Estimated by a model fitted to DFT

* Si, substitutional Be on the Si sublattice diffusing with a Si vacancy with charge +2, diamond-cubic: estimated HSE06 migration barrier 1.8 eV
* bulk 2H-MoS2, interstitial Ta carrying total charge +1: surrogate HSE06 long-range migration barrier 1.47 eV
* In2O3, diffusing Zn interstitials carrying total charge 0, bixbyite: estimated r2SCAN migration barrier 0.53 eV
* polar orthorhombic HfO2, +3 state of interstitial Ti: estimated r2SCAN migration barrier 2.8 eV
* Ga2O3, -1 state of Ta(Ga) diffusing via V(Ga), β-phase: estimated HSE06 long-range migration barrier 2.84 eV
* TaC, C-site S with an adjacent C vacancy, rock-salt: estimated r2SCAN migration barrier 3.71 eV
* Al2O3, Se(i) in charge state +2, θ-phase: estimated r2SCAN hopping barrier for long-range diffusion 0.63 eV
* TiO2, +4 state of Pd(i), anatase: ML-r2SCAN migration barrier 1.49 eV
* 4H-SiC, F_C-V_C pair carrying total charge +1: estimated r2SCAN migration barrier 3.94 eV
* rhombohedral YOF, interstitial Pt atom, q = +2: ML-estimated r2SCAN kinetic barrier to long-range diffusion 1.96 eV
* Sc2O3 [Ia-3], vanadium migration by the interstitial mechanism, bixbyite, charge 0: surrogate DFT-r2SCAN migration barrier 1.63 eV
* GeO2 [P3121], migration of interstitial Lu, α-quartz, charge +3: estimated HSE06 migration enthalpy 0.69 eV
* zinc-blende GaP, Br(i) [+1]: ML-r2SCAN migration barrier 1.27 eV
* diamond, Ag atom at an interstitial site with charge 0: estimated HSE06 kinetic barrier to long-range diffusion 1.85 eV
* Ni [Fm-3m], vacancy-assisted O on Ni sites (with V_Ni), fcc: estimated r2SCAN hopping barrier for long-range diffusion 1.01 eV
* orthorhombic YF3, Be(i) in the +2 charge state: estimated HSE06 hopping barrier for long-range diffusion 1.01 eV
* SrTiO3 [I4/mcm], migration of interstitial P, tetragonal, charge +1: ML-predicted r2SCAN activation energy for migration 1.29 eV
* zinc-blende ZnSe, Cr in interstitial configuration in the +3 charge state: estimated r2SCAN diffusion barrier 1.13 eV
* CdTe, S in interstitial configuration in charge state +2, zinc-blende: estimated r2SCAN activation energy for migration 0.7 eV
* ZrO2, In_int [+3], tetragonal: ML-estimated r2SCAN migration barrier 1.77 eV
* ZnTe, interstitial Mn atoms with charge +2, zinc-blende: ML-predicted r2SCAN kinetic barrier to long-range diffusion 0.62 eV
* Hf0.5Zr0.5O2 in hafnia's polar orthorhombic form, with Hf and Zr in alternate (001) planes, Au in interstitial configuration [+1]: ML-predicted r2SCAN migration enthalpy 1.28 eV
* BAs [F-43m], interstitial Cr [0], zinc-blende: ML-predicted r2SCAN migration barrier 2.24 eV
* GaSb [F-43m], vacancy-mediated Mo_Ga (V_Ga partner) in the -2 charge state, zinc-blende: ML-estimated r2SCAN energy barrier for diffusion (excluding formation) 1.78 eV